Rough figures, taken from calculations and perturbed at random

[approximate HSE] monoclinic hafnium(IV) oxide (P21/c, monoclinic), complex of a Sc dopant on a Hf site and a Ba dopant on a Hf site: binding energy (positive if they attract) (Ba_Hf(-2) + Sc_Hf(-1) → Ba_Hf–Sc_Hf(-3)) = -0.09 eV
[approximate HSE] 4H-carborundum, complex of a Ge dopant on a Si site and a Ga dopant on a Si site: binding energy (positive if they attract) (between neutral defects) = 0.05 eV
[approximate HSE] wurtzite AlN (P63mc), C on N's site next to interstitial H: binding energy (positive if they attract) (C_N(-1) + H_i(-1) → C_N–H_i(-2)) = -0.5 eV
[approximate HSE] carbon (C) (Fd-3m, cubic), complex of a vacancy and substitutional Si: binding energy (positive if they attract) (between neutral defects) = 5.18 eV
[approximate r²SCAN] gallium sesquioxide (Ga2O3) (C2/m, monoclinic), Zn(i) migration, β-phase, q = +2: migration barrier (along [0 1 0]) = 0.38 eV
[approximate r²SCAN] MgO (Fm-3m), Fe migration by the interstitial mechanism, rock-salt, charge 0, unpaired electrons: 2: migration barrier (in all three dimensions) = 0.17 eV
[approximate HSE] alpha-aluminum(III) oxide (R-3c, rhombohedral), complex of H at an interstitial site and an O vacancy: binding energy (positive if they attract) (between neutral defects) = 2.41 eV
[approximate HSE] hafnium zirconate (HfZrO4) (Pc, monoclinic), complex of an O self-interstitial and a Si dopant on a Hf site, an ordered alloy (remark: the host may rearrange around O_i(+2)): binding energy (positive if they attract) (Fermi level at the host's own trapped hole's level) = 1.05 eV